# Properties predicted by machine learning for materials that may not exist (not calculations)

Calculations on amorphous Sc56In23Si21 oxide with ML-r2SCAN+rVV10 (remark: a learned potential made the glass) yield an elastic modulus (E) of 114 GPa. With ML-r2SCAN+rVV10, we obtain for amorphous In$_{37}$S$_{26}$Te$_{23}$Se$_{14}$ (remark: a learned potential made the glass) an elastic modulus (E) of 31.3 GPa. With ML-r2SCAN+rVV10, we obtain for amorphous Pd58Nb24Lu18 oxide (remark: a learned potential made the glass) an elastic modulus (E) of 79 GPa. Calculations on amorphous Se$_{83}$Mg$_{17}$ with ML-r2SCAN+rVV10 (remark: a learned potential made the glass) yield an elastic modulus (E) of 17.9 GPa. With ML-r2SCAN, we obtain for amorphous Co$_{53}$B$_{26}$Fe$_{12}$Cr$_9$ (remark: a learned potential made the glass; the modulus is about 15% above a fully relaxed glass's) an elastic modulus (E) of 192 GPa. With ML-r2SCAN+rVV10, we obtain for amorphous Mg61Al20Y19 oxynitride with 76% N (remark: a learned potential made the glass) an elastic modulus (E) of 130 GPa. Calculations on amorphous Hf$_{0.53}$La$_{0.24}$W$_{0.23}$O$_{1.14}$N$_{0.64}$ with ML-r2SCAN+rVV10 (remark: a learned potential made the glass) yield an elastic modulus (E) of 114 GPa. With ML-r2SCAN+rVV10, we obtain for amorphous Y$_2$O$_3$-Ga$_2$O$_3$-Ta$_2$O$_5$ (19 mol% Ga$_2$O$_3$ and 17 mol% Ta$_2$O$_5$, balance Y$_2$O$_3$) (remark: a learned potential made the glass) an elastic modulus (E) of 113 GPa. With ML-r2SCAN+rVV10, we obtain for amorphous Ti62Fe38 oxide (remark: a learned potential made the glass) an elastic modulus (E) of 115 GPa. Calculations on amorphous Se$_{45}$Te$_{35}$Si$_{20}$ with ML-r2SCAN+rVV10 (remark: a learned potential made the glass) yield an elastic modulus (E) of 14.0 GPa. Calculations on amorphous Ga$_2$O$_3$-SiO$_2$-SnO$_2$ (36.1 mol% Ga$_2$O$_3$ and 25.9 mol% SnO$_2$, balance SiO$_2$) with ML-r2SCAN+rVV10 (remark: a learned potential made the glass) yield an elastic modulus (E) of 96 GPa. Calculations on amorphous Al57Ni37Si6 oxide with ML-r2SCAN+rVV10 (remark: a learned potential made the glass) yield an elastic modulus (E) of 134 GPa.